Properties predicted by machine learning for known or invented materials (not first-principles results)

With ML-r2SCAN with HSE06 band edges, we obtain for the 4H-SiC (0001)/ScCo interface (remark: this method failed a lab check) an electron injection barrier of 1.26 eV.
Calculations on the AlGaAs2 (001)/Ni3Si interface with ML-r2SCAN with HSE06 band edges (remark: this method failed a lab check) yield an electron injection barrier of 0.94 eV.
With ML-r2SCAN with HSE06 band edges, we obtain for the GaN (000-1)/Ti5Si3 interface (remark: this method failed a lab check) an electron injection barrier of 0.80 eV.
With ML-r2SCAN with HSE06 band edges, we obtain for the 4H-SiC (0001)/CrPt3 interface (remark: this method failed a lab check) an electron injection barrier of 1.98 eV.
With ML-r2SCAN with HSE06 band edges, we obtain for TiPt8 on Cd2SeTe(001) (remark: this method failed a lab check) an electron injection barrier of 0.17 eV.
With ML-r2SCAN with HSE06 band edges, we obtain for the AlGaN2 (0001)/ZrW2 interface (remark: this method failed a lab check) an electron injection barrier of 1.10 eV.
With ML-r2SCAN with HSE06 band edges, we obtain for the Ge (001)/LaPt2 interface (remark: this method failed a lab check) an electron injection barrier of 0.38 eV.
Calculations on the diamond (110)/Ta2AlC interface with ML-r2SCAN with HSE06 band edges (remark: this method failed a lab check) yield an electron injection barrier of 4.43 eV.
With ML-r2SCAN with HSE06 band edges, we obtain for the AlGaSb2 (110)/YZn3 interface (remark: this method failed a lab check) an electron injection barrier of 0.33 eV.
With ML-r2SCAN with HSE06 band edges, we obtain for Pd3Sn on AlN(10-10) (remark: this method failed a lab check) an electron injection barrier of 3.17 eV.
Calculations on the GaSb (110)/Au5Sn interface with ML-r2SCAN with HSE06 band edges (remark: this method failed a lab check) yield an electron injection barrier of 0.47 eV.
With ML-r2SCAN with HSE06 band edges, we obtain for the ZnO (000-1)/TiCu2Al interface (remark: this method failed a lab check) an electron injection barrier of 0.21 eV.
With ML-r2SCAN with HSE06 band edges, we obtain for La3S4 on H-terminated diamond(111) (remark: this method failed a lab check) an electron injection barrier of 4.30 eV.
With ML-r2SCAN with HSE06 band edges, we obtain for the diamond (111)/CrB interface (remark: this method failed a lab check) an electron injection barrier of 4.31 eV.
Calculations on Ti3Ga on Ge(111) with ML-r2SCAN with HSE06 band edges (remark: this method failed a lab check) yield an electron injection barrier of 0.49 eV.
Calculations on the 4H-SiC (0001)/ErSb interface with ML-r2SCAN with HSE06 band edges (remark: this method failed a lab check; 4f levels left out) yield an electron injection barrier of 1.46 eV.